Estimates, from a fitted model

For each compound: ML-estimated volume per atom V₀ [Å³ per atom]; ML-estimated bulk modulus [gigapascals]; ML-estimated enthalpy of formation [eV/at.]; ML-estimated hardness [GPa]; ML-estimated shear modulus μ [gigapascals]
ClSeY (P4/nmm) 28.1 33.0 -2.3 1.96 18
Ga2H7KO13Re3 11.42 47.4 -1.5 4.54 27
PRb6C3S3O 28.3 16.9 -0.9 1.25 7.4
As2Cu2H2O9Sr 11.66 68 -1.6 5.1 34
Ni2Rh 11.97 210 -0.01 1.30 90
ErHO5Se 11.91 78 -2.0 3.93 36
LaPrS3 24.5 76 -2.4 2.88 34
FePd2Sn 15.48 146 -0.40 2.75 37